Estimates from a network trained on simulations:

With ML-r²SCAN+rVV10, we obtain for a Ga(010) contact to 1L-ZrS3 a unrelaxed work of separation of 0.88 J/m². Calculations on TaMnBePd5Au3 [P4/nmm] with ML-r2SCAN yield a shear modulus of 54 GPa. Calculations on trigonal MgCaSbI [#164] with ML-HSE06 yield an energy of formation of -1.16 eV per atom. With ML-r²SCAN+rVV10, we obtain for TaRhTe4 in bilayer form (remark: this method failed a lab check) a work of separation of 0.356 J/m². With ML-r2SCAN, we obtain for the (10-12) surface of trigonal ScKSe2O8 [#164] (from the bulk band edges) an ionization potential of 8.11 eV. Calculations on melt-quenched amorphous NbNH (atomic ratio Nb:N:H = 24:26:50, 1.970 g/cm3) with ML-r2SCAN (remark: a learned potential made the glass) yield a static dielectric constant of 13.2. Calculations on the (0001) surface of hexagonal AuNb4TeN2 [#187] with ML-BEEF-vdW, on RPBE's structures yield an adsorption energy of O by BEEF-vdW of -0.77 eV. With ML-r²SCAN+rVV10, we obtain for melt-quenched amorphous AlGeSbP (atomic ratio Al:Ge:Sb:P = 34:46:9:11) (remark: a learned potential made the glass) a formation energy of -0.12 eV/atom. With ML-HSE06 + spin-orbit coupling, we obtain for the interface of InGaP (In fraction 0.3125) with AlGaAs (Al fraction 0.0625), pseudomorphic on GaAs0.25P0.75(110) (remark: this method failed a lab check) an electron barrier from the first layer into the second of -0.04 eV. Calculations on monoclinic Y2CaSrTe4 [#10] with ML-r²SCAN+rVV10 yield a bulk modulus of 52 GPa. Calculations on LuPt [Pbcm] with ML-r2SCAN yield a bulk modulus of 122 GPa. With ML-r²SCAN+rVV10, we obtain for melt-quenched amorphous Te26.2Nb6.1O67.7 (remark: a learned potential made the glass) a formation energy of -1.46 eV/atom. With ML-r2SCAN, we obtain for melt-quenched amorphous In–Al–Zn–Sn–O (25.1 at.% In, 9.3 at.% Al, 4 at.% Zn, 2 at.% Sn and 59.6 at.% O) (remark: a learned potential made the glass) a static dielectric constant of 14.2. With ML-r2SCAN, we obtain for DyHoSn2Pt2 [Cmcm] a resistivity at 300 K of 30.2 μΩ cm. With ML-r2SCAN, we obtain for orthorhombic AuRh3Ga3Hf5 [#52] an energy of formation of -0.75 eV per atom. Calculations on monoclinic Nb3Ba4F23 [#9] with ML-HSE06 yield an estimated band gap of 6.27 eV. Calculations on tetragonal MgK2SiTe4 [#121] with ML-r²SCAN+rVV10 yield a mean electron mass of 0.39 electron masses. Calculations on amorphous Hf32Ta32Al20La16 oxide with ML-r²SCAN+rVV10 (remark: a learned potential made the glass) yield a Young's modulus of 114 GPa. Calculations on orthorhombic BaGeSb2O6 [#31] with ML-r²SCAN, quasi-harmonic to first order yield a mean linear thermal expansion at 300 K by r2SCAN of 11.6 10⁻⁶/K. With ML-r2SCAN, we obtain for a neutral sulfur vacancy (V_S) in monoclinic Mo4ErK5S16 [#10] (at the S-rich extreme) a defect formation energy of 1.31 eV. With ML-r²SCAN+rVV10 with HSE06 band edges, we obtain for the KTaO3(110)/CuZn(110) interface an electron barrier of -0.34 eV. With ML-DD-RSH-CAM, we obtain for nitrogen at the sulfur position (N_S) in monoclinic CdCaP2S6 [#5] (remark: further charges may be stable) a transition level above valence band (0/-1) of 1.24 eV. With ML-r2SCAN, we obtain for the (113) surface of Co4NiAl5 [P4/mmm] a surface energy of 2.51 J/m². With ML-r²SCAN+U+rVV10, we obtain for rhombohedral BaNi2P2O8 [#148] an estimated band gap of 4.28 eV. Calculations on hexagonal Ga2RaO4 [#182] with ML-r²SCAN+rVV10 yield a bulk modulus of 92 GPa. With ML-r²SCAN with HSE06 band edges, we obtain for Au2Ga on a β-Ga2O3(100) substrate (remark: this method failed a lab check) an electron barrier of 0.51 eV. Calculations on hexagonal NbN(10-12) on BaMg2P2(10-11) with ML-r²SCAN+rVV10 (remark: this method failed a lab check) yield a work of separation of 1.85 J/m². With ML-r2SCAN, we obtain for Al3B2 [Pn-3m] a shear modulus of 65 GPa. With ML-HSE06, we obtain for tetragonal Mg4RbP3 [#123] an estimated band gap of 2.04 eV. With ML-r²SCAN, quasi-harmonic to first order, we obtain for orthorhombic W3SnV12Sc3Mg2 [#55] a mean linear thermal expansion at 300 K by r2SCAN of 8.5 10⁻⁶/K. With ML-r2SCAN, we obtain for the (10-11) surface of trigonal Mg3P2 [#164] an ionization potential of 4.05 eV. Calculations on a hydrogen vacancy (V_H) in monoclinic Ca(ClO3)2·H2O [#15] with ML-HSE06 (remark: further charges may be stable) yield a transition level above valence band (+1/0) of 1.16 eV.